Approximate values from a learned model for materials that may not exist

According to ML-r²SCAN with HSE06 band edges, the TiH2–6H-SiC(0001) interface (remark: this method failed a lab check) has a barrier height ΦBn of 0.36 eV. At the ML-r²SCAN with HSE06 band edges level, the YIr–AlN(10-10) interface (remark: this method failed a lab check) shows a barrier height ΦBn of 2.58 eV. According to ML-r²SCAN with HSE06 band edges, the PtSi–H-terminated diamond(100) interface (remark: this method failed a lab check) has a barrier height ΦBn of 4.90 eV. According to ML-r²SCAN with HSE06 band edges, the Sc3CoC4–β-Ga2O3(010) interface (remark: this method failed a lab check) has a barrier height ΦBn of 0.13 eV.